Predictions of a model fitted to DFT for possibly hypothetical materials

We ran ML-r2SCAN with HSE06 band edges on N-terminated diamond(001) contacted by HfAl3 (remark: this method failed a lab check) and found that its n-type SBH is 3.17 eV. When RhGe on Si(111), with segregated Ga is calculated with ML-r2SCAN with HSE06 band edges (remark: this method failed a lab check), the n-type SBH is 0.66 eV. We ran ML-r2SCAN with HSE06 band edges on ZnSe(001) contacted by RhTe2 (remark: this method failed a lab check) and found that its n-type SBH is 1.71 eV. When ZnO(000-1) contacted by LaTe is calculated with ML-r2SCAN with HSE06 band edges (remark: this method failed a lab check), the n-type SBH is 0.28 eV. When O-terminated diamond(001) contacted by Re2P is calculated with ML-r2SCAN with HSE06 band edges (remark: this method failed a lab check), the n-type SBH is 3.14 eV. We ran ML-r2SCAN with HSE06 band edges on N-terminated diamond(110) contacted by TaRh3 (remark: this method failed a lab check) and found that its n-type SBH is 2.57 eV. We ran ML-r2SCAN with HSE06 band edges on 6H-SiC(0001) contacted by ScB12 (remark: this method failed a lab check) and found that its n-type SBH is 0.81 eV. When BeTe(110) contacted by AuZn is calculated with ML-r2SCAN with HSE06 band edges (remark: this method failed a lab check), the n-type SBH is 1.80 eV. We ran ML-r2SCAN with HSE06 band edges on InGaP2(001) contacted by VH2 (remark: this method failed a lab check) and found that its n-type SBH is 0.68 eV. We ran ML-r2SCAN with HSE06 band edges on ScB2 on H-terminated diamond(110) (remark: this method failed a lab check) and found that its n-type SBH is 4.91 eV. When MgAg on AlN(000-1) is calculated with ML-r2SCAN with HSE06 band edges (remark: this method failed a lab check), the n-type SBH is 2.28 eV. We ran ML-r2SCAN with HSE06 band edges on PtSi on GaN(0001) (remark: this method failed a lab check) and found that its n-type SBH is 1.06 eV. We ran ML-r2SCAN with HSE06 band edges on CdSe(0001) contacted by WRh3 (remark: this method failed a lab check) and found that its n-type SBH is -0.19 eV. When LaSi2 on AlGaN2(000-1) is calculated with ML-r2SCAN with HSE06 band edges (remark: this method failed a lab check), the n-type SBH is 1.76 eV. We ran ML-r2SCAN with HSE06 band edges on Ge(111) contacted by YSn3 (remark: this method failed a lab check) and found that its n-type SBH is 0.39 eV. We ran ML-r2SCAN with HSE06 band edges on BAs(001) contacted by HfRh3 (remark: this method failed a lab check) and found that its n-type SBH is 1.35 eV. When diamond(110) contacted by Sr is calculated with ML-r2SCAN with HSE06 band edges (remark: this method failed a lab check), the n-type SBH is 3.87 eV. When AlSb(001) contacted by Co3B is calculated with ML-r2SCAN with HSE06 band edges (remark: this method failed a lab check), the n-type SBH is 0.99 eV. When AlGaN2(000-1) contacted by PdTe is calculated with ML-r2SCAN with HSE06 band edges (remark: this method failed a lab check), the n-type SBH is 2.89 eV. When InAlAs2(001) contacted by ScNiSi is calculated with ML-r2SCAN with HSE06 band edges (remark: this method failed a lab check), the n-type SBH is 0.40 eV. We ran ML-r2SCAN with HSE06 band edges on AlN(10-10) contacted by RhTe (remark: this method failed a lab check) and found that its n-type SBH is 3.13 eV. When CdTe(110) contacted by YSe is calculated with ML-r2SCAN with HSE06 band edges (remark: this method failed a lab check), the n-type SBH is 0.11 eV. When CdS(000-1) contacted by CuAl is calculated with ML-r2SCAN with HSE06 band edges (remark: this method failed a lab check), the n-type SBH is 0.15 eV. When Si(111) contacted by V3Pd is calculated with ML-r2SCAN with HSE06 band edges (remark: this method failed a lab check), the n-type SBH is 0.43 eV.